Estimates from a network trained on simulations for materials that may not exist (not simulated directly).

ML-HSE06 + spin-orbit coupling gives GaSb₀.₁₈₇₅As₀.₈₁₂₅/Al₀.₆₂₅In₀.₃₇₅P grown on Al₀.₁₈₇₅Ga₀.₈₁₂₅P(001) (remark: this method failed a lab check) a valence-band edge of GaAs₀.₈₁₂₅Sb₀.₁₈₇₅ above that of In₀.₃₇₅Al₀.₆₂₅P of 1.2 eV.